Estimated by a model fitted to DFT

monoclinic HfO2 [P21/c], P on O's site next to interstitial F
functional: ML-HSE06
binding energy of the complex formed via P_O(+3) + F_i(-1) → P_O–F_i(+2): 2.35 eV